Approximate values from a learned model for materials that may not exist (not simulated directly).

1. BaAg2SiSe3S (P1): ML-HSE06 birefringence 0.205
2. La2PtO4 (Cmce): ML-HSE06 birefringence 0.333
3. LiScHf15O32 (Pmm2): ML-B3LYP, of the electrons alone, at long wavelengths birefringence 0.082
4. Rb4BaSrTe2S2 (I41/amd): ML-r2SCAN and r2SCAN+rVV10 birefringence 0.050
5. GeTeO5 (I-42d): ML-r2SCAN+U, of the electrons alone, at long wavelengths birefringence 0.043
6. Sr2SiO4 (Fddd): ML-HSE06 birefringence 0.032
7. takedaite (Ca3(BO3)2): ML-r2SCAN and r2SCAN+rVV10 birefringence 0.109
8. BaMn4O8 (C2/m): ML-r2SCAN+U and HSE06 birefringence 0.553
9. La2Al10Ga3P15 (Cm): ML-r²SCAN birefringence 0.063
10. HgZn7(O2)8 (R-3): ML-r2SCAN and HSE06 birefringence 0.021
11. RbNiF3 (Pnma): ML-HSE06 birefringence 0.010
12. double perovskite Sr2InNbO6 (P21/c): ML-r2SCANh, of the electrons alone, at long wavelengths birefringence 0.009
13. ZnGeF6 (C2/m): ML-HSE06 birefringence 0.011
14. Mn2TaSbO6 (P21/c): ML-r2SCAN+U and HSE06 birefringence 0.067
15. LiAlSiO4 (Pnma): ML-HSE06 birefringence 0.017
16. FrScO2 (R-3m): ML-r2SCAN, of the electrons alone, at long wavelengths birefringence 0.071
17. Mn7Zn2Te7W3O36 (P2/c): ML-HSE06, on the structure from r2SCAN+U, of the electrons alone, at long wavelengths birefringence 0.175
18. Li3GaMo2O6(AsO4)2 (P-1): ML-HSE06 birefringence 0.175
19. CaSmAgSe3 (Cmcm): ML-HSE06 birefringence 0.123
20. Co4B6O13 (I-43m): ML-HSE06 birefringence 0.000
21. Cu6SnWS8 (P63mc): ML-HSE06 birefringence 0.006
22. Cu3(PO4)2 (P21/c): ML-r²SCAN birefringence 0.117
23. MgB3O5(OH) (Pna21): ML-r²SCAN birefringence 0.051
24. USc2O6 (C2/c): ML-r²SCAN birefringence 0.113
25. K3Co2F7 (I4/mmm): ML-HSE06 birefringence 0.005
26. Hf4O5P2 (I4cm): ML-HSE06 birefringence 0.029
27. MnScWO6 (I-4): ML-r2SCAN+U and HSE06 birefringence 0.201
28. CaGaTaO5 (C2/c): ML-HSE06, of the electrons alone, at long wavelengths birefringence 0.057
29. SeO3 (Cmcm): ML-HSE06 birefringence 0.301
30. K2Mg9Ti7O24 (Pc): ML-r2SCANh, of the electrons alone, at long wavelengths birefringence 0.157
31. Zr2Si6SnO18 (P21/c): ML-r²SCAN birefringence 0.033
32. Y2(SeO4)3 (C2/c): ML-HSE06 birefringence 0.028